Formula  Symmetry  Method  Electron effective mass [m_0]
monoclinic C8H14O4  #14  ML-r²SCAN, without spin-orbit coupling, over all directions  4.3